Surrogate-model predictions

Compound, Symmetry, System, Functional, Remark, Result
wurtzite ZnO, -, Fe dopant on a Zn site neighboring a Na dopant on a Zn site, ML-DFT-HSE06, -, binding energy (positive if they attract) (between neutral defects) 2.42 eV
wurtzite GaN, P63mc, F on N's site next to a vacancy of N, surrogate DFT-HSE06, shallow levels aren't counted, transition level above valence band (+1/0) 2.98 eV
rutile GeO2, P42/mnm, Si on O's site next to Ti on Ge's site, ML-DFT-HSE06, -, binding energy (positive if they attract) (Si_O(+1) + Ti_Ge(0) → Si_O–Ti_Ge(+1)) 0.27 eV
β-Ga₂O₃, "C2/m, #12", "V_{Ga}-mediated C_{Ga} diffusion, q=-2", surrogate DFT-HSE06, -, migration barrier 3.01 eV
diamond-cubic Si, "Fd-3m, #227", "V_{Si}-mediated Ni_{Si} diffusion, q=+1", ML-estimated DFT-HSE06, -, migration barrier 1.22 eV
corundum Al₂O₃, "R-3c, #167", "V_{Al}-mediated Mn_{Al} diffusion, q=+1", ML-predicted DFT-r2SCAN, -, migration barrier 2.98 eV
HfZrO4, Pc, "Al on Hf's site next to interstitial Cr, an ordered alloy", ML-DFT-HSE06, -, binding energy (positive if they attract) (Al_Hf(-1) + Cr_i(+1) → Al_Hf–Cr_i(0)) 0.99 eV
molybdenite (MoS₂), "P6₃/mmc, #194", Y dopant on a Mo site neighboring an interstitial Co atom, ML-estimated DFT-HSE06, -, binding energy (positive if they attract) (Fermi level at mid-gap) 1.04 eV
cubic Y2O3, Ia-3, S on O's site next to W on Y's site, ML-estimated DFT-HSE06, shallow levels aren't counted, transition level above valence band (+3/+2) 2.37 eV
zinc-blende SiGe, F-43m, "F on Ge's site next to Sn on Si's site, an ordered alloy", ML-predicted DFT-HSE06, -, binding energy (positive if they attract) (F_Ge(+1) + Sn_Si(0) → F_Ge–Sn_Si(+1)) 1.05 eV
rhombohedral TaLiO₃, "R3c, #161", "migration of the Te interstitial, q=+2", estimated DFT-r2SCAN, -, migration barrier 1.66 eV
ferroelectric orthorhombic HfO₂, -, F dopant on an O site neighboring an interstitial Cr atom, ML-estimated DFT-HSE06, shallow levels aren't counted, transition level above valence band (+1/0) 4.72 eV
4H-SiC, "P6₃mc, #186", C-on-Si antisite defect neighboring an interstitial Na atom, ML-estimated DFT-HSE06, -, binding energy (positive if they attract) (Fermi level at the valence band's top) 0.33 eV
zinc-blende GaAs, -, Ga-on-As antisite defect neighboring a P dopant on an As site, estimated DFT-HSE06, -, binding energy (positive if they attract) (Ga_As(+1) + P_As(0) → Ga_As–P_As(+1)) 0.17 eV
cuprite Cu₂O, -, Ga dopant on a Cu site neighboring a Sb dopant on a Cu site, surrogate DFT-HSE06, shallow levels aren't counted, transition level above valence band (+2/+1) 0.95 eV
rhombohedral AlLaO₃, "R-3c, #167", P dopant on an O site neighboring a Sb dopant on a La site, ML-predicted DFT-HSE06, -, binding energy (positive if they attract) (P_O(+5) + Sb_La(+2) → P_O–Sb_La(+7)) -0.53 eV
2H-WSe₂, "P6₃/mmc, #194", F dopant on a Se site neighboring a Fe dopant on a W site, estimated DFT-HSE06, -, binding energy (positive if they attract) (F_Se(+1) + Fe_W(-2) → F_Se–Fe_W(-1)) 1.49 eV
monoclinic ZrO2, P21/c, P on Zr's site next to interstitial Cr, ML-predicted DFT-HSE06, -, binding energy (positive if they attract) (P_Zr(-3) + Cr_i(0) → P_Zr–Cr_i(-3)) 2.04 eV
ZnGaInO₄, "P2/m, #10", "W dopant on a Zn site neighboring an interstitial Li atom, atomically ordered alloy", surrogate DFT-HSE06, shallow levels aren't counted, transition level above valence band (+3/+2) 2.37 eV
CuAu-type In₀.₅Ga₀.₅As, -, "C dopant on an In site neighboring a P dopant on an As site, atomically ordered alloy", surrogate DFT-HSE06, -, binding energy (positive if they attract) (Fermi level at the conduction band's bottom) 0.12 eV
α-BeO, -, O vacancy neighboring an interstitial Na atom, surrogate DFT-HSE06, -, binding energy (positive if they attract) (v_O(-1) + Na_i(+1) → v_O–Na_i(0)) 2.88 eV
Si2N2O, Cmc21, Sn on Si's site next to interstitial Na, ML-predicted DFT-HSE06, shallow levels aren't counted, transition level above valence band (+1/-1) 3.93 eV
zinc-blende ZnSe, "F-43m, #216", Ta dopant on a Zn site neighboring an interstitial H atom, surrogate DFT-HSE06, shallow levels aren't counted, transition level below conduction band (+2/0) 1.29 eV
CaF2, Fm-3m, In on Ca's site next to interstitial O, ML-predicted DFT-HSE06, shallow levels aren't counted, transition level above valence band (-1/-3) 8.65 eV
fluorite-type CoSi₂, "Fm-3m, #225", V_{Co}-mediated B_{Co} diffusion, surrogate DFT-r2SCAN, -, migration barrier 2.48 eV
α-quartz SiO₂, "P3₂21, #154", C dopant on a Si site neighboring an interstitial Li atom, estimated DFT-HSE06, shallow levels aren't counted, transition level above valence band (-1/-2) 7.55 eV
cubic Sc2O3, Ia-3, Ta on Sc's site next to W on Sc's site, surrogate DFT-HSE06, shallow levels aren't counted, transition level above valence band (+1/0) 4.62 eV
h-BN, "P6₃/mmc, #194", Cl dopant on a N site neighboring a B vacancy, surrogate DFT-HSE06, -, binding energy (positive if they attract) (Fermi level at mid-gap) 5.95 eV
fluorite CeO₂, -, Ca dopant on a Ce site neighboring an interstitial Mn atom, surrogate DFT-HSE06, -, binding energy (positive if they attract) (between neutral defects) 4.46 eV
w-AlN, -, Re dopant on an Al site neighboring an interstitial Na atom, ML-estimated DFT-HSE06, -, binding energy (positive if they attract) (Re_Al(+1) + Na_i(+1) → Re_Al–Na_i(+2)) -0.34 eV
beta-Si₃N₄, "P6₃/m, #176", S dopant on a N site neighboring a Si self-interstitial, ML-DFT-HSE06, -, binding energy (positive if they attract) (Fermi level at the conduction band's bottom) 0.37 eV
cubic BAs, -, F dopant on an As site neighboring a Mo dopant on a B site, estimated DFT-HSE06, shallow levels aren't counted, transition level above valence band (+1/0) 1.09 eV